Surrogate-model predictions for possibly hypothetical materials:

| formula | space group | system | method | remark | result |
|---|---|---|---|---|---|
| Ni<sub>2</sub>CoAl<sub>9</sub> | P2<sub>1</sub>2<sub>1</sub>2 | paired Al-on-Co and Co-on-Al antisites, charge: 0 | ML-DFT-r2SCAN | - | E<sub>f</sub> (close antisite pair) 1.64 eV |
| Mo3Pd2Bi | P4132 | - | ML-DFT-r2SCAN | without LO-TO splitting | maximum zone-center phonon frequency (no LO-TO splitting) 245 cm-1 |
| P63/mmc Ti2AlC(0001) on I-42d SiO2(001), fit 4 | - | - | ML-r2SCAN+rVV10 with HSE06 band edges | this method failed a lab check | n-type Schottky barrier height 2.45 eV |
| Zr (0001) on C (001) (diamond type) | - | - | ML-r2SCAN+rVV10 with HSE06 band edges | - | n-type Schottky barrier height 4.12 eV |
| GaAlO<sub>2</sub> | P4/mmm | - | ML-r2SCAN, from the Fermi surface | - | directionally averaged Drude plasma energy 4.94 eV |
| TiN (001) on HfO<sub>2</sub> (110) (polar orthorhombic hafnia type) | - | - | ML-r2SCAN+rVV10 with HSE06 band edges | - | n-type Schottky barrier height 2.04 eV |
| Sn<sub>7</sub>Zn<sub>2</sub>Mn<sub>2</sub>O<sub>20</sub> | Pc | - | ML-r2SCAN+U+rVV10 | - | m<sub>e</sub>* 2.42 m₀ |
| Au<sub>3</sub>Ir<sub>3</sub>CoFe<sub>19</sub> | Cmmm | - | ML-DFT-r2SCAN | - | formation energy from the elements -0.05 eV atom⁻¹ |
| (100) SnCuZrAs surface | P4/nmm | - | ML-RPBE | - | adsorption energy of CH<sub>3</sub> calculated with the RPBE functional 0.43 eV |
| (11-20) Hf<sub>4</sub>LiN<sub>4</sub> surface | P6<sub>3</sub>/mmc | - | ML-DFT-r2SCAN | - | work function 3.12 eV |
| (310) InNaK<sub>2</sub>P<sub>2</sub> surface | Ibam | - | ML-DFT-r2SCAN | - | IP 3.02 eV |
| non-crystalline Co<sub>0.5</sub>Sc<sub>0.32</sub>B<sub>0.18</sub> | - | - | ML-DFT-r2SCAN | a learned potential made the glass | mass density (ρ) 5.75 g/cc |
| Nb<sub>2</sub>CsSe<sub>4</sub> | Pmm2 | - | ML-DFT-r2SCAN | - | shear modulus G 22.2 GPa |
| HgCu<sub>2</sub>PS<sub>4</sub> | R3 | - | ML-DFT-r2SCAN | - | static dielectric constant ε<sub>0</sub> 13.6 |
| bilayer TaO<sub>2</sub> | - | - | ML-r2SCAN+rVV10 | this method failed a lab check | work of adhesion 0.426 J/m2 |
| Al<sub>0.51</sub>Si<sub>0.41</sub>La<sub>0.08</sub>O<sub>1.71</sub> glass | - | - | ML-DFT-HSE06 | a learned potential made the glass | estimated bandgap energy with band tails included 5.56 eV |
| face-centered cubic Rh | - | vacancy-mediated rhodium self-diffusion, path: the easiest | ML-r2SCAN on a learned potential's paths | - | diffusion barrier 1.90 eV |
| OsTe<sub>2</sub> | Pnnm | antimony-on-tellurium substitution, growth conditions giving the lowest defect formation energy | ML-r2SCAN with HSE06 band edges | further charges may be stable | ΔH<sub>f</sub> (E<sub>F</sub> = E<sub>VBM</sub> + E<sub>g</sub>/2) 0.38 eV |
| (10-1) Ni<sub>3</sub>FeGe<sub>6</sub> surface | C2/c | - | ML-DFT-r2SCAN | - | work function 4.57 eV |
| CuPd (110) on BN (110) (zinc blende type) | - | - | ML-r2SCAN+rVV10 with HSE06 band edges | - | n-type Schottky barrier height 3.00 eV |
| NaGe<sub>2</sub>Br<sub>5</sub> | R-3m | - | ML-DFT-r2SCAN | - | formation energy from the elements -0.82 eV atom⁻¹ |
| (10-10) BAs surface | P6<sub>3</sub>mc | - | an ML model of the study of adsorption in HSE06 (starting from r2SCAN+rVV10's structures) | - | CO adsorption energy (HSE06) -1.05 eV |
| ScPtRa<sub>2</sub>O<sub>6</sub> | Fm-3m | - | ML-DFT-r2SCAN | - | estimated electronic band gap 0.00 eV |
| amorphous Ti<sub>0.7</sub>Y<sub>0.3</sub>O<sub>1.85</sub> on a GaN substrate | - | - | ML-r2SCAN with hybrid band edges | a learned potential made the glass; this method failed a lab check | conduction band lineup (Ti<sub>0.7</sub>Y<sub>0.3</sub>O<sub>1.85</sub> measured from GaN) 0.83 eV |
| Sn<sub>3</sub>Cu<sub>2</sub>La<sub>6</sub>Sr<sub>3</sub>Te<sub>13</sub> | R-3m | - | ML-r2SCAN+rVV10 | - | K<sub>0</sub> 44.5 GPa |
| PaInTl<sub>2</sub>S<sub>4</sub> | P6<sub>3</sub>/mmc | - | ML-DFT-r2SCAN | - | electronic contribution to the dielectric constant from r2SCAN 8.3 |
| Te<sub>0.63</sub>Se<sub>0.18</sub>Si<sub>0.12</sub>As<sub>0.07</sub> glass | - | - | ML-r2SCAN+D3 | a learned potential made the glass | estimated electronic band gap ignoring tail states 1.13 eV |
| Cu2CoTiS4 | I-42m | at 300 K | ML-r2SCAN+rVV10 | - | isotopically pure lattice thermal conductivity 6.4 W/m·K |
| MgCaB<sub>4</sub>F<sub>16</sub> | R3 | - | ML-r2SCAN+U | - | m<sub>e</sub>* 0.70 m₀ |
| (10-12) Cr<sub>3</sub>Zr<sub>3</sub>Mg<sub>3</sub>N<sub>8</sub> surface | P6<sub>3</sub>/mmc | - | ML-DFT-r2SCAN | - | work function 3.58 eV |
| largely disordered Tc<sub>3</sub>Pb in contact with amorphous Al<sub>2</sub>O<sub>3</sub> | - | - | ML-DFT-r2SCAN | a learned potential made the glass; this method failed a lab check | gate electrode EWF 4.34 eV |
| MoPt<sub>2</sub>Si<sub>3</sub>/H-terminated diamond (001) | - | - | ML-r2SCAN with HSE06 band edges | this method failed a lab check | n-type Schottky barrier height 4.89 eV |